Values estimated by a neural network for possibly hypothetical materials (not first-principles results).

LaAl0.5Lu0.5O3/Ca0.5Pb0.5Sn0.75Ge0.25O3 on KTa0.5Nb0.5O3(001)
functional: an ML model of a dielectric-dependent hybrid + spin-orbit coupling
remark: this method failed a lab check
electron barrier from LaAl0.5Lu0.5O3 into Ca0.5Pb0.5Sn0.75Ge0.25O3: -3.17 eV

BrLi3O (P4_22_12)
functional: ML-r2SCAN, quasi-harmonic to first order
mean linear thermal expansion coefficient at 300 K from r2SCAN: 26.8 10⁻⁶/K

ordered Hf0.4Zr0.6C (P1)
functional: ML-DFT (r2SCAN)
electron-phonon resistivity at 300 K: 20.2 μΩ-cm

Au3Ba15LuOs2Pt3 (P4/mmm)
functional: ML-DFT (r2SCAN)
Drude plasma energy ħΩ_p: 1.80 eV

Si0.55Ba0.3B0.15O1.63 glass
functional: ML-r2SCAN+rVV10
remark: a learned potential made the glass
ρ: 3.49 g/cm³

ZrSc2N (zirconium scandium nitride) (Cmmm)
functional: ML-DFT (r2SCAN)
modulus of rigidity: 65 GPa

LiPb2B5O10 (Cm), neutral O vacancy, O-rich
functional: ML-DFT (r2SCAN)
formation enthalpy: 5.43 eV

Ge covered by a-Al0.8Si0.2O1.37N0.15
functional: ML-r2SCAN with hybrid band edges
remark: a learned potential made the glass; this method failed a lab check
electron barrier from Ge into Al0.8Si0.2O1.37N0.15: 2.97 eV

B8Fe8Mn2Si (Cmcm)
functional: ML-DFT (r2SCAN)
Drude plasma energy ħΩ_p: 2.82 eV

PdH/AlGaAs2(001) contact
functional: ML-r2SCAN with HSE06 band edges
remark: this method failed a lab check
n-type Schottky barrier height: 0.96 eV

Pd(001) coating on Cu2O(111)
functional: ML-r2SCAN+rVV10 with HSE06 band edges
n-type Schottky barrier height: 1.16 eV

Al5C3P (P6_3mc), antisite C on the P sublattice
functional: ML-r2SCAN with HSE06 band edges
remark: further charges may be stable
ε(0/-) − Ev: 0.04 eV

CaGe0.25Sn0.75O3/Ca0.5Sr0.5HfO3, coherently strained to (001)-oriented LSAT
functional: an ML model of a dielectric-dependent hybrid + spin-orbit coupling
remark: this method failed a lab check
hole barrier from CaSn0.75Ge0.25O3 into Sr0.5Ca0.5HfO3: -0.29 eV

FeHfAs (P21/c), (100) surface
functional: an ML model of the study of adsorption in HSE06 (starting from r2SCAN's structures)
adsorption energy E_ads of H at the HSE06 level: -0.67 eV

Sr4Bi2O (strontium bismuth oxide) (I4/mmm), In replacing Bi, growth conditions giving the lowest defect formation energy
functional: ML-r2SCAN+rVV10 with HSE06 band edges
remark: further charges may be stable
defect formation energy at mid-gap: 0.70 eV

Ag23LiO32P8 (I-4)
functional: ML-DD-r2SCANH with spin-orbit coupling
predicted energy band gap: 2.38 eV

GeS2Zn (I-42d)
functional: ML-DFT (r2SCAN)
direction-averaged phonon thermal conductivity of the isotopically pure crystal at 300 K from the Boltzmann transport equation with r2SCAN: 6.3 W/m-K

Ba3BrGaTe4 (I4/mcm)
functional: ML-DFT (r2SCAN)
modulus of rigidity: 16.7 GPa

Au7B7Bi3Mg7Pb (Pmc2_1)
functional: ML-r2SCAN+rVV10
predicted energy band gap: 0.00 eV

Hf2In6La6Rh7Zr (R3m)
functional: ML-DFT (r2SCAN)
B0: 91 GPa

Ga0.25In0.75P/GaAs0.375P0.3125Sb0.3125, coherently strained to (110)-oriented GaAs
functional: ML-HSE06 + spin-orbit coupling
remark: this method failed a lab check
hole barrier from In0.75Ga0.25P into GaAs0.375P0.3125Sb0.3125: -0.65 eV

Cu2Ni3TbTlV (P4mm)
functional: ML-DFT (r2SCAN)
remark: 4f levels left out
predicted energy band gap: 0.00 eV

Ca0.5Ba0.5HfO3/LaScO3, coherently strained to (001)-oriented Ca0.5Pb0.5HfO3
functional: an ML model of a dielectric-dependent hybrid + spin-orbit coupling
remark: this method failed a lab check
hole barrier from Ba0.5Ca0.5HfO3 into LaScO3: -0.57 eV

C6F5KO (P-1)
functional: ML-r2SCAN+rVV10
hole mass: 6.6 m_0

Ir2NbO10TiV (P-1)
functional: ML-DFT (r2SCAN)
high-frequency relative permittivity: 10.9

TiAl(101) coating on VN(001)
functional: ML-r2SCAN+rVV10
remark: this method failed a lab check
ideal work of separation (W_sep): 2.41 J m-2

two-layer YCl3
functional: ML-r2SCAN+rVV10
remark: this method failed a lab check
interfacial work of separation: 0.149 J m-2

Ni6PdSn2 (P-62m)
functional: ML-DFT (r2SCAN)
predicted energy band gap: 0.00 eV

Cs3GaO3 (cesium gallium oxide) (C2/m)
functional: ML-DFT (r2SCAN)
remark: without LO-TO splitting
highest-frequency Γ mode without LO–TO splitting: 614 1/cm

As dissolved in Pt at 850 K
functional: ML-DFT (r2SCAN)
grain boundary segregation free energy: -0.66 eV

VN(100)/ML SnO contact
functional: ML-r2SCAN+rVV10 with HSE06 band edges
remark: this method failed a lab check
n-type Schottky barrier height: 1.45 eV

intermetallic Y3Zr7Ga2 (R-3m)
functional: ML-DFT (r2SCAN)
Drude plasma energy ħΩ_p: 2.50 eV